Surrogate-model predictions

Calculations on an Immm V3B4(112)/P6/mmm YSi2(11-20) stack with ML-predicted r2SCAN+rVV10 yield a work of separation of 2.6 J m⁻².